Estimates for ideal, clean interfaces

Crystal  Theory  Remark  Work of separation [J m⁻²]
P$\bar{3}$m1 Ta$_2$C(01$\bar{1}$1) deposited on Fm$\bar{3}$m Li$_2$O(111)  surrogate r²SCAN+rVV10  this method failed a lab check: work of separation  1.35
I4/mmm TaNi$_2$(001) deposited on Pm$\bar{3}$m ZrRu(110)  surrogate r²SCAN+rVV10  -  4.39